Estimated by a model fitted to DFT

Compound & Theory & Remark & W$_{sep}$ [J m-2] \\
\hline
Co (0001)/TaN (001) (rock salt type) interface & surrogate r2SCAN+rVV10 & this method has passed no lab check, and failed one on pairs that react & 3.9 \\
TiW (111) [bcc (111)] on a Ta (110) substrate & surrogate r2SCAN+rVV10 & - & 4.7 \\
BaWO$_4$ (001) on a cubic ZnS (100) substrate & surrogate r2SCAN+rVV10 & - & 0.8 \\
Co$_2$Al$_9$ (001) on a hexagonal NbN (10-10) substrate & surrogate r2SCAN+rVV10 & - & 2.6 \\